Estimates, from a fitted model

ML-estimated shear modulus G [GPa]
R-3m Si6P | 63
Ti2ZnFeNi2P3 | 80
Gd2HfO5 | 66
KBaF3 | 19
Ho0.95Y0.05 | 26
Mn3Si2 | 90
AlGa2Co2 | 77
Cu1.16Bi0.84O | 18
Ti2OsNiSb2 | 64
V2SiO | 90
N3C | 7.6
V0.93Al0.07 | 48
MnLa6 | 14
YbTa2Al | 51
MoWV | 100
Zr3AlCN | 110
Ta2HgO6 | 66
Sc2Cd3Ge3S12 | 24
Co3H2S3O10 | 29
SrB2 | 77
La2Al3H3O9 | 63
Al0.8Ni6.004Co0.316Cl0.88 | 65
Mn0.0022Ti0.885Cr0.1098O0.0018 | 41
YBe6Sn6 | 44
ZrP2H4O9 | 26
RbTaTe3 | 10
MgLiF3 | 52
ZrCrFe | 58
PrNbO4 | 51
BaNd2O4 | 51
Ni2Pt | 80
Ba2SrGa2As4 | 27